ML estimates for materials that may not exist (not first-principles results)

ML-r2SCAN run on cubic ZrP [Fm-3m] finished: magnetization M = 0.000 μB/atom
ML-r²SCAN+rVV10 run on orthorhombic Ca2NiIrGe2 [Ibam] finished: interband part of Im ε(ω) at a photon energy of 0.75 eV = 23.3